* SiYON glass (28.6 at.% Si, 10.6 at.% Y, 36.5 at.% O and 24.3 at.% N): ML-hybrid DFT (HSE06) (remark: a learned potential made the glass) estimated band gap (tail states included) 4.5 eV
* BeAu on ZnS(110): ML-r²SCAN with HSE06 band edges (remark: this method failed a lab check) electron injection barrier 1.5 eV
* Fm-3m YH2(111) on R-3c Ga2O3(0001): ML-r²SCAN+rVV10 with HSE06 band edges (remark: this method failed a lab check) electron injection barrier 0.3 eV
* BaScIO<sub>6</sub> in P-31c: ML-DFT (r2SCAN) Tr(κ<sub>L</sub>)/3 of the isotopically pure material at room temperature (BTE, r2SCAN functional) 4 W/(m K)
* C6H18O8P2Zn in C2/c: ML-DFT (r2SCAN) ion-clamped dielectric constant 2.4
* gallium niobium oxide glass (Nb/(Ga+Nb) = 0.23): ML-DFT (r2SCAN) (remark: a learned potential made the glass) zero-frequency dielectric constant 13
* Y<sub>2</sub>ZnGe<sub>2</sub> in P4/mbm: ML-DFT (r2SCAN) plasma energy ħω_p (r2SCAN) 3.0 eV
* Zr<sub>3</sub>NbAs<sub>4</sub> in Pm-3m: ML-DFT (r2SCAN) shear modulus 64 GPa
* Co<sub>3</sub>Pb/a-Al<sub>2</sub>O<sub>3</sub> stack: ML-DFT (r2SCAN) (remark: a learned potential made the glass; this method failed a lab check) eWF 4.3 eV
* (01-15) Tc<sub>2</sub>NiPt<sub>8</sub> surface in R3m: ML-DFT (r2SCAN) surface energy σ 2.0 J/m^2
* monolayer PtSe<sub>2</sub> supported on Pd (111): ML-r²SCAN+rVV10 unrelaxed work of adhesion 1.7 J/m^2
* (112) Hf<sub>2</sub>GeSiO<sub>8</sub> surface in I-4m2, from the bulk band edges: ML-DFT (r2SCAN) E<sub>vac</sub> − E<sub>VBM</sub> 8.1 eV